Ga$_2$GeCl$_8$ (C2/m) by ML-r2SCAN + SOC -> E$_g$ (r2SCAN+SOC) 3.76 eV